Surrogate-model predictions

surrogate r2SCAN+rVV10 predicts that a film of Pnma CuSbS2 (001) on Pnnm OsP2 (101) has a work of separation (WoS) of 1.23 J m⁻².
surrogate r2SCAN+rVV10 gives Cc Cu2GeS3(010) on I4/mcm Ba3SiO5(112) a work of separation (WoS) of 0.8 J m⁻².
surrogate r2SCAN+rVV10 gives P63/mmc TiSe(10-10) on Pna21 CdP2(100) (remark: this method failed a lab check: work of separation) a work of separation (WoS) of 0.44 J m⁻².
surrogate r2SCAN+rVV10 gives P63/mmc MnSb(10-10) on Pnma PbBi2S4(001) (remark: this method failed a lab check: work of separation) a work of separation (WoS) of 1.1 J m⁻².
surrogate r2SCAN+rVV10 gives P63/mmc PtSb(10-10) on Fm-3m KH(100) (remark: this method failed a lab check: work of separation) a work of separation (WoS) of 0.39 J m⁻².
surrogate r2SCAN+rVV10 gives a film of R32 Ni3S2 (01-12) on P-4m2 InGaP2 (112) [zincblende (110)] (remark: this method failed a lab check: work of separation) a work of separation (WoS) of 1.83 J m⁻².
surrogate r2SCAN+rVV10 predicts that a film of P6/mmm Li3N (10-10) on I41/a CaWO4 (101) has a work of separation (WoS) of 1.17 J m⁻².
surrogate r2SCAN+rVV10 predicts that a film of R-3m NaRhO2 (10-14) on F-43m YNiBi (110) has a work of separation (WoS) of 2.02 J m⁻².
surrogate r2SCAN+rVV10 gives a film of Pm-3m YB6 (111) on P63/mmc Zr3Al3C5 (0001) a work of separation (WoS) of 2.16 J m⁻².
surrogate r2SCAN+rVV10 gives a film of C2/m TaSb2 (20-1) on I41/amd ZrSiO4 (110) (remark: this method failed a lab check: work of separation) a work of separation (WoS) of 0.34 J m⁻².
surrogate r2SCAN+rVV10 gives a film of F-43m ErAuSn (110) on Fm-3m Mg2Si (110) a work of separation (WoS) of 2.24 J m⁻².
surrogate r2SCAN+rVV10 gives a film of P63/mmc Zr2InN (0001) on P4/mcc TaTe4 (100) a work of separation (WoS) of 2.22 J m⁻².
surrogate r2SCAN+rVV10 predicts that Fd-3m PrPt2(110) on Pna21 CdP2(100) (remark: this method failed a lab check: work of separation) has a work of separation (WoS) of 1.87 J m⁻².
surrogate r2SCAN+rVV10 predicts that Pm-3m VTc(110) on P4/mmm FePd(101) has a work of separation (WoS) of 4.12 J m⁻².
surrogate r2SCAN+rVV10 predicts that a film of R-3c CaCO3 (10-11) on Pbcn CaNb2O6 (100) has a work of separation (WoS) of 1.21 J m⁻².
surrogate r2SCAN+rVV10 predicts that Ni(001) on Ti-ended Ti5Si3(10−11) (Mn5Si3 structure) (remark: this method has passed no lab check, and failed one on pairs that react) has an interfacial cleavage energy of 4.48 J m⁻².
surrogate r2SCAN+rVV10 predicts that a film of P6/mmm SrPd5 (10-10) on P6/mmm AlB2 (0001) has a work of separation (WoS) of 4.53 J m⁻².
surrogate r2SCAN+rVV10 gives a film of I4/mcm Ta2Si (101) on P-3m1 AgScSe2 (10-12) (remark: this method failed a lab check: work of separation) a work of separation (WoS) of 2.04 J m⁻².
surrogate r2SCAN+rVV10 predicts that a film of Fm-3m NiSi2 (111) on R-3m Bi (01-12) has a work of separation (WoS) of 1 J m⁻².
surrogate r2SCAN+rVV10 gives a film of Cmcm YGe3 (001) on Pm-3m MgAu (111) a work of separation (WoS) of 1.78 J m⁻².
surrogate r2SCAN+rVV10 predicts that Fm-3m NdS(100) on P-6m2 InSe(0001) (remark: this method failed a lab check: work of separation) has a work of separation (WoS) of 0.58 J m⁻².
surrogate r2SCAN+rVV10 gives a NiAl (110) coating on LiGaO2 (010) (remark: this method failed a lab check: a work of adhesion's change between two substrates) an interfacial cleavage energy of 1.56 J m⁻².
surrogate r2SCAN+rVV10 gives a film of P63mc MoN (11-20) on Fd-3m NdPt2 (111) a work of separation (WoS) of 3.75 J m⁻².
surrogate r2SCAN+rVV10 gives a film of Fd-3m LaPt2 (110) on P31c Si3N4 (10-10) (remark: this method failed a lab check: work of separation) a work of separation (WoS) of 3.34 J m⁻².